Properties predicted by machine learning for possibly hypothetical materials:

BeZn4S5 (space group I-4, tetragonal), (120) surface / ML-r2SCAN / ionisation energy 6.42 eV
GeAs2O4 (space group P42/mbc, tetragonal), (110) surface / ML-r2SCAN+U+rVV10 / ionisation energy 5.71 eV
SnNa4Si2Se6 (space group C2, monoclinic), (10-1) surface / ML-r2SCAN / ionisation energy 4.71 eV
Mo2LaCsO8 (space group C2/m, monoclinic), (110) surface / ML-r2SCAN+rVV10 / ionisation energy 6.48 eV
CdTb2S4 (space group Fd-3m, cubic), (111) surface / ML-r2SCAN+rVV10 (remark: 4f levels left out) / ionisation energy 4.91 eV
FrNbP2O8 (space group C2/m, monoclinic), (131) surface / ML-r2SCAN / ionisation energy 7.17 eV
SeO3 (space group R-3c), (10-10) surface / ML-r2SCAN+rVV10 / ionisation energy 8.70 eV
K6Si10O23 (space group Amm2, orthorhombic), (001) surface / ML-PBEsol / ionisation energy 4.83 eV
AuLaBaSe3 (space group P21/m, monoclinic), (10-1) surface / ML-r2SCAN+rVV10 / ionisation energy 3.69 eV
MoGd6O12 (space group R-3, rhombohedral), (21-31) surface / ML-r2SCAN / ionisation energy 5.64 eV
Hg2Li2O3 (space group C2/m, monoclinic), (001) surface / ML-r2SCAN / ionisation energy 5.41 eV
ZrTh2O6 (space group Immm, orthorhombic), (103) surface / ML-r2SCAN / ionisation energy 6.23 eV